Surrogate-model predictions

* K2Se (110) covered by GdGaO3 (100): ML-predicted r²SCAN+rVV10 work per unit area to separate the interface into two free surfaces 1.03 J/m2
* P4/mbm Hf3Ge2(110) on P6/mmm YSi2(11-20): ML-predicted r²SCAN+rVV10 work per unit area to separate the interface into two free surfaces 2.58 J/m2
* Fd-3m HfMo2(100) on Fd-3m Si(100): ML-predicted r²SCAN+rVV10 (remark: this method failed a lab check: work of separation) work per unit area to separate the interface into two free surfaces 5.1 J/m2
* P-6m2 TaN(11-20) on I4/mcm Ta2Si(112): ML-predicted r²SCAN+rVV10 work per unit area to separate the interface into two free surfaces 5.16 J/m2
* Fd-3m LaRh2(111) on P4/mmm MnAl(001): ML-predicted r²SCAN+rVV10 work per unit area to separate the interface into two free surfaces 3.04 J/m2
* AgAlS2 (110) covered by RbNdSe2 (10-14): ML-predicted r²SCAN+rVV10 work per unit area to separate the interface into two free surfaces 0.55 J/m2
* WC (10-10) covered by Fe3Si (111): ML-predicted r²SCAN+rVV10 work per unit area to separate the interface into two free surfaces 4.77 J/m2
* HfTe2 (0001) covered by PtSi (101): ML-predicted r²SCAN+rVV10 work per unit area to separate the interface into two free surfaces 0.66 J/m2
* P-43m Cu3TaS4(100) on Pnma CaSnO3(010): ML-predicted r²SCAN+rVV10 work per unit area to separate the interface into two free surfaces 1.08 J/m2
* Fm-3m Rh2P(111) on P41212 Ti5Si4(100): ML-predicted r²SCAN+rVV10 work per unit area to separate the interface into two free surfaces 3.9 J/m2
* R-3m Bi(0001) on R-3c Al2O3(01-12): ML-predicted r²SCAN+rVV10 (remark: this method failed a lab check: work of separation) work per unit area to separate the interface into two free surfaces 0.39 J/m2
* MgSiAs2 (001) covered by AgBr (100): ML-predicted r²SCAN+rVV10 work per unit area to separate the interface into two free surfaces 0.77 J/m2
* Im-3m Fe(110) on I4/mcm W2B(211): ML-predicted r²SCAN+rVV10 work per unit area to separate the interface into two free surfaces 5.57 J/m2
* Nb (110) covered by K (110): ML-predicted r²SCAN+rVV10 work per unit area to separate the interface into two free surfaces 0.82 J/m2
* Fe (110) deposited on Sn-terminated Ti2SnC (0001): ML-predicted r²SCAN+rVV10 (remark: this method has passed no lab check, and failed one on pairs that react) reversible work per unit area to separate the interface into two free surfaces 3.39 J/m2
* TiN(001) on Ta-ended TaB2(0001) (aluminium diboride structure): ML-predicted r²SCAN+rVV10 (remark: this method has passed no lab check, and failed one on pairs that react) reversible work per unit area to separate the interface into two free surfaces 2.78 J/m2